## InAs(100) with a Lu₅Si₃ overlayer
ML-DFT (r2SCAN) results
interfacial energy: -0.62 J/m2

## TaIr on AlGaSb2(110)
ML-DFT (r2SCAN) results
interfacial energy: 0.87 J/m2

## AlN(101̄0) with a PtSi overlayer
ML-DFT (r2SCAN) results
interfacial energy: 1.70 J/m2

## AlGaSb₂(110) with a TiIr₃ overlayer
ML-DFT (r2SCAN) results
interfacial energy: 0.66 J/m2

## YC2 on SiGe(001)
ML-DFT (r2SCAN) results
interfacial energy: 0.07 J/m2

## α-Ga₂O₃(0001) with a Sc₃FeC₄ overlayer
ML-DFT (r2SCAN) results
interfacial energy: -4.41 J/m2

## AlSb(001) with a Cr₃Ga overlayer
ML-DFT (r2SCAN) results
interfacial energy: 1.62 J/m2

## Ga₂AsP(110) with a ScAs overlayer
ML-DFT (r2SCAN) results
interfacial energy: 0.84 J/m2